ML estimates for materials that may not exist (not simulated directly).

Calculations on Rb3Cr4OCl6F7 (P1, No. 1) with ML-HSE06, of the electrons alone, at long wavelengths yield a birefringence of 0.202.
Calculations on CdZnO2 (R-3m, No. 166) with ML-hybrid DFT (HSE06) yield a birefringence of 0.015.
Calculations on MgIn11Nb3N24 (Cm, No. 8) with ML-r2SCAN, of the electrons alone, at long wavelengths yield a birefringence of 0.217.
Calculations on Li8N2Te (I4_1md, No. 109) with ML-DFT (r2SCAN) yield a birefringence of 0.014.
With ML-r2SCAN, of the electrons alone, at long wavelengths, we obtain for Ca2Sn5N8 (Pmmn, No. 59) a birefringence of 0.122.
Calculations on Ac3Hf4AsSe3O2 (P1, No. 1) with ML-DFT (r2SCAN) yield a birefringence of 0.411.
Calculations on Cu2O(WO4) (C2/m) with ML-r2SCAN and HSE06 yield a birefringence of 0.114.
Calculations on SrB2Bi2O7 (R32, No. 155) with ML-DFT (r2SCAN) yield a birefringence of 0.204.
Calculations on AcTiNbO6 (C2, No. 5) with ML-hybrid DFT (HSE06) yield a birefringence of 0.169.
Calculations on Cd3SeS2 (Cc, No. 9) with ML-r2SCANh, of the electrons alone, at long wavelengths yield a birefringence of 0.002.
Calculations on K3Na3Er2I12 (P-4m2, No. 115) with ML-r2SCAN, of the electrons alone, at long wavelengths yield a birefringence of 0.009.
With ML-DFT (r2SCAN), we obtain for Gd2P3N7 (P-42_1m, No. 113) a birefringence of 0.048.
Calculations on Zn2Ti2SbP3 (C2, No. 5) with ML-r2SCAN, of the electrons alone, at long wavelengths yield a birefringence of 0.232.
Calculations on SrMoF6 (R-3, No. 148) with ML-hybrid DFT (HSE06) yield a birefringence of 0.015.
Calculations on Cs3LaNb2SnO10 (I-4, No. 82) with ML-DFT (r2SCAN) yield a birefringence of 0.068.
With ML-hybrid DFT (HSE06), we obtain for AgPb4Se4Cl (P4/n, No. 85) a birefringence of 0.190.